Output of a DFT surrogate for possibly hypothetical materials (not first-principles results).

Compound	Theory	Remark	Result
BaZrxHf1−xO3 (x = 0.25)/PbZrxHf1−xO3 (x = 0.5) heterostructure (substrate: NdScO3(001))	an ML model of a dielectric-dependent hybrid + SOC	this method failed a lab check	valence band discontinuity ΔEv (positive if higher in BaZr0.25Hf0.75O3) -1.14 eV
BaSn0.25Ti0.75O3/PbZr0.25Sn0.75O3 on Sr0.5Ca0.5ZrO3(001)	an ML model of a dielectric-dependent hybrid + SOC	this method failed a lab check	valence band discontinuity ΔEv (positive if higher in BaSn0.25Ti0.75O3) -0.54 eV